ML-HSE06 gives a native iron interstitial in iron monoantimonide (FeSb) (F-43m) (remark: further charges may be stable) a transition level ε(1+/0) measured from the VBM of 0.88 eV.
ML-r²SCAN+rVV10 gives Bi3S5 (C2/m) an effective hole mass of 0.85 m0.
ML-r²SCAN+rVV10 with HSE06 band edges predicts that a tetragonal Cu2ZnSnSe4(100)/cubic Ge(111) junction, fit 2 has a VBO (Cu2ZnSnSe4 − Ge) of -0.59 eV.
ML-r²SCAN with HSE06's shift gives glassy ScSe (atomic ratio Sc:Se = 30:70) (remark: a learned potential made the glass; this method failed a lab check) a predicted optical band gap (Tauc) of 1.95 eV.
ML-r²SCAN gives a Sr2Au5Si3(10-10) slab (P-3) a WF of 3.65 eV.
ML-HSE06 gives K4CeU4BiS12 (P63mc) a predicted VBM–CBM gap of 1.64 eV.
ML-r²SCAN with HSE06 band edges gives a native strontium interstitial in Ruddlesden-Popper Sr3Mn2O7 (remark: further charges may be stable) a transition level ε(1+/0) measured from the VBM of 2.25 eV.
ML-r²SCAN+rVV10 gives a CuN2O2F4(011) slab (P21/c) an IP of 7.16 eV.
ML-r²SCAN+rVV10 gives Rb7Be3P5 (P-31m) a formation enthalpy of -0.54 eV/atom.
ML-r²SCAN gives RbBeBiMo2O9 (Pmmm) an electron band mass of 2.24 m0.
ML-r²SCAN predicts that YbGaAlSe2S2 (P4) has a predicted VBM–CBM gap of 0.39 eV.
ML-HSE06 gives Zr2CoNiP2 (I-42d) a predicted VBM–CBM gap of 0.00 eV.